# ML estimates for materials that may not exist (not simulated directly)

At the ML-DFT (r2SCAN) level, CaMgInSn (P6_3mc) shows a K_0 of 40 GPa.